Machine-learning estimates, not calculations

{"compound": "monoclinic HfO2", "space_group": "P21/c", "system": "pair made of interstitial Li and interstitial Cu", "method": "ML-estimated DFT-HSE06", "remark": "shallow levels aren't counted", "transition level above valence band (+2/0) [eV]": 4.52}
{"compound": "bixbyite In2O3", "system": "pair made of a native O interstitial and a Na substitutional on In", "method": "ML-estimated DFT-HSE06", "remark": "shallow levels aren't counted", "transition level above valence band (+1/0) [eV]": 0.58}
{"compound": "sinoite (Si2N2O)", "system": "pair made of interstitial Cu and a P substitutional on O", "method": "surrogate DFT-HSE06", "remark": "shallow levels aren't counted", "transition level above valence band (+1/0) [eV]": 1.86}
{"compound": "ZnO", "system": "pair made of interstitial Li and a Mo substitutional on Zn", "method": "ML-DFT-HSE06", "remark": "shallow levels aren't counted", "transition level above valence band (+3/+2) [eV]": 1.34}
{"compound": "2H-WSe2", "system": "pair made of interstitial Cu and a Mo substitutional on W", "method": "estimated DFT-HSE06", "remark": "shallow levels aren't counted", "transition level above valence band (+1/0) [eV]": 1.35}
{"compound": "GaN", "system": "pair made of a F substitutional on N and a C substitutional on Ga", "method": "surrogate DFT-HSE06", "remark": "shallow levels aren't counted", "transition level above valence band (+1/0) [eV]": 3.17}
{"compound": "Si", "system": "pair made of interstitial vanadium and interstitial Na", "method": "surrogate DFT-HSE06", "remark": "shallow levels aren't counted", "transition level above valence band (+1/0) [eV]": 0.92}
{"compound": "C", "space_group": "Fd-3m", "system": "pair made of interstitial Cl and a substitutional Ge impurity", "method": "ML-estimated DFT-HSE06", "remark": "shallow levels aren't counted", "transition level above valence band (0/-1) [eV]": 4.17}